## triclinic Rb2Sn(H2P2O7)2·2H2O (space group P-1), Dy substitutional on Sn, growth conditions giving the lowest defect formation energy
ML-r2SCAN with HSE06 band edges results
remark: further charges may be stable
formation energy ΔEf with the Fermi level at the center of the bandgap: 0.86 eV

## ZrZnRb2SeS3 (space group Cm), Rb vacancy (V_Rb), at the defect's most favorable μ limit
ML-r2SCAN+rVV10 with HSE06 band edges results
remark: further charges may be stable
formation energy ΔEf with the Fermi level at the center of the bandgap: 0.43 eV

## Ba2SiO4 (space group Pnma), Cl atom occupying an O lattice site (Cl_O), at the defect's most favorable μ limit
ML-r2SCAN with HSE06 band edges results
remark: further charges may be stable
formation energy ΔEf with the Fermi level at the center of the bandgap: 1.84 eV

## In4CdP4Se (space group R3m), interstitial H atom (H_i), at the defect's most favorable μ limit
ML-r2SCAN+rVV10 with HSE06 band edges results
remark: further charges may be stable
formation energy ΔEf with the Fermi level at the center of the bandgap: 1.28 eV

## SnMgN2 (space group Pna21), vanadium atom occupying a Sn lattice site
an ML model of the study of a defect (r2SCAN, against HSE06's band edges) results
remark: further charges may be stable
ΔEf of the defect at midgap under optimal growth conditions for its formation: 0.19 eV

## Al2Ga2GeSb2Te (space group P21212), Te vacancy (V_Te), at the defect's most favorable μ limit
ML-r2SCAN+rVV10 with HSE06 band edges results
remark: further charges may be stable
formation energy ΔEf with the Fermi level at the center of the bandgap: 2.43 eV

## Sc2Se2Te (space group C2/m), interstitial Ag atom (Ag_i)
an ML model of the study of a defect (r2SCAN, against HSE06's band edges) results
remark: further charges may be stable
ΔEf of the defect at midgap under optimal growth conditions for its formation: 0.31 eV

## TaYO4 (space group C2/c), Pr atom occupying an Y lattice site (Pr_Y), at the defect's most favorable μ limit
ML-r2SCAN with HSE06 band edges results
remark: further charges may be stable
formation energy ΔEf with the Fermi level at the center of the bandgap: 0.24 eV

## MgHg2ZnTe4 (space group I-4), Hg vacancy, in the growth that favours it most
ML-r2SCAN+rVV10 with HSE06 band edges results
remark: further charges may be stable
formation energy ΔEf with the Fermi level at the center of the bandgap: 1.08 eV

## CoO (space group Pca21), Cl on O's site, in the growth that favours it most
ML-r2SCAN+rVV10 with HSE06 band edges results
remark: further charges may be stable
formation energy ΔEf with the Fermi level at the center of the bandgap: 1.81 eV

## CdGeAsP (space group Cc), O atom occupying an As lattice site (O_As), at the defect's most favorable μ limit
ML-r2SCAN with HSE06 band edges results
remark: further charges may be stable
formation energy ΔEf with the Fermi level at the center of the bandgap: 2.02 eV

## Bi4Te3S3 (space group Pmc21), interstitial Te, in the growth that favours it most
ML-r2SCAN+rVV10 with HSE06 band edges results
remark: further charges may be stable
formation energy ΔEf with the Fermi level at the center of the bandgap: 1.32 eV

## MnSiAsP (space group Cc), Si-on-P antisite (Si_P)
an ML model of the study of a defect (r2SCAN, against HSE06's band edges) results
remark: further charges may be stable
ΔEf of the defect at midgap under optimal growth conditions for its formation: 1.15 eV

## LiB13C2 (space group Imma), Mg atom occupying a Li lattice site (Mg_Li), at the defect's most favorable μ limit
ML-r2SCAN with HSE06 band edges results
remark: further charges may be stable
formation energy ΔEf with the Fermi level at the center of the bandgap: 0.85 eV

## Al3LiAs2Se2 (space group P-4m2), Li vacancy (V_Li), at the defect's most favorable μ limit
ML-r2SCAN with HSE06 band edges results
remark: further charges may be stable
formation energy ΔEf with the Fermi level at the center of the bandgap: 0.55 eV

## TlTmGeS3 (space group P21/m), Ge on Tm's site, in the growth that favours it most
ML-r2SCAN with HSE06 band edges results
remark: further charges may be stable
formation energy ΔEf with the Fermi level at the center of the bandgap: 0.20 eV